Machine-learning estimates, not calculations

Crystal & Functional & Remark & Result \\
\hline
InF3(10-14) [R-3c]/InTaO4(110) [P2/c] & ML-r2SCAN+rVV10 & - & ideal work of separation (W_sep) 2.22 J/m^2 \\
Rh(001)/Ga-ended Ti2GaC(0001) stack & ML-r2SCAN+rVV10 & this method has passed no lab check, and failed one on pairs that react & separation work 4.98 J/m^2 \\
Pt3Si(110) [C2/m]/La2O2S(0001) [P-3m1] & ML-r2SCAN+rVV10 & this method failed a lab check: work of separation & ideal work of separation (W_sep) 1.35 J/m^2 \\
LaCu2(10-10) [P6/mmm]/YCuS2(001) [Pnma] & ML-r2SCAN+rVV10 & this method failed a lab check: work of separation & ideal work of separation (W_sep) 1.32 J/m^2 \\
Cu(001)/CaMoO4(112) stack & ML-r2SCAN+rVV10 & this method failed a lab check: a work of adhesion's change between two substrates & separation work 0.76 J/m^2 \\
NbGa3(001) [I4/mmm]/La3TaO7(001) [Cmcm] & ML-r2SCAN+rVV10 & this method failed a lab check: work of separation & ideal work of separation (W_sep) 1.24 J/m^2 \\
Ag2BaSnS4(100) [I222]/La2O3(0001) [P-3m1] & ML-r2SCAN+rVV10 & - & ideal work of separation (W_sep) 0.67 J/m^2 \\
TiAlN2(001) [P4/mmm] [rock salt (100)]/LiRhO2(10-14) [R-3m] & ML-r2SCAN+rVV10 & this method failed a lab check: work of separation & ideal work of separation (W_sep) 4.42 J/m^2 \\
I4/m Zr5Te4(100) on Fm-3m AgCl(110) & ML-r2SCAN+rVV10 & this method failed a lab check: work of separation & ideal work of separation (W_sep) 1.36 J/m^2 \\
CuS2(100) [Pa-3]/NbFeSb(110) [F-43m] & ML-r2SCAN+rVV10 & this method failed a lab check: work of separation & ideal work of separation (W_sep) 2.16 J/m^2 \\
Nb5Se4(100) [I4/m]/LiTl(100) [Pm-3m] & ML-r2SCAN+rVV10 & - & ideal work of separation (W_sep) 0.71 J/m^2 \\
In(101)/Ca-ended CaSnO3(010) stack & ML-r2SCAN+rVV10 & this method failed a lab check: a work of adhesion's change between two substrates & separation work 0.75 J/m^2 \\
Pnma IrSi(011) on Fm-3m MgSe(100) & ML-r2SCAN+rVV10 & this method failed a lab check: work of separation & ideal work of separation (W_sep) 0.7 J/m^2 \\
WSi2(001) [I4/mmm]/SrY2O4(001) [Pnma] & ML-r2SCAN+rVV10 & this method failed a lab check: work of separation & ideal work of separation (W_sep) 1.77 J/m^2 \\
Cs(110) [Im-3m]/TmTl(110) [Pm-3m] & ML-r2SCAN+rVV10 & - & ideal work of separation (W_sep) 0.65 J/m^2 \\
NdZn(110) [Pm-3m]/Pd5B2(100) [C2/c] & ML-r2SCAN+rVV10 & - & ideal work of separation (W_sep) 3.11 J/m^2 \\